Approximate values: calculated results with some random noise added.

Using approximate r2SCAN+rVV10 with HSE06 band edges, we find that the band offset VBM(Cu2WS4) − VBM(BaO2) for the Cu2WS4(001) (I-42m)/BaO2(001) (I4/mmm) interface is about -0.32 eV.
If you need the barrier height Φ_Bn for FeGe on top of AlN(000-1) (remark: this method failed its lab check), approximate r2SCAN with HSE06 band edges gives about 1.67 eV.
For the energy of segregation per defect for a Σ11(113) grain boundary in Rh with B at interstitial site 1 and H at interstitial site 2, the approximate r2SCAN (Ansatz, on a learned potential's structure, mesh ang: 32) value is about -0.28 eV.
According to approximate r2SCAN (VASP, unrelaxed), the electron injection barrier shift for the P-for-Ge substitution at plane 4, site 3 (2 Ge + 2 Si coordination) in a-Ti0.50(Si,Ge)0.50-on-Si0.5Ge0.5 contact sample 22 equals about -0.71 eV.
Approximate r2SCAN+rVV10 with HSE06 band edges | the BaHBr(001) (P4/nmm)/CaTe(100) (Fm-3m) interface | band offset CBM(BaHBr) − CBM(CaTe) | 0.71 eV
For Al on Si's site next to Pt on Si's site in diamond cubic Si (Fd-3m), we find the approximate HSE06 pair binding energy (positive = bound) for neutral pair from neutral constituents to be about 1.06 eV.
